{"formula": "O2 Th1", "sg": "P41212, #92", "xc": "ML-r²SCAN", "mean lattice thermal conductivity with one isotope of each element at 300 K by the Boltzmann equation in r2SCAN [W/(m K)]": 8.0}
{"formula": "RuGa", "sg": "P4/mmm", "xc": "ML-GGA-PBEsol", "phonon-limited resistivity at 300 K [μΩ cm]": 9.0}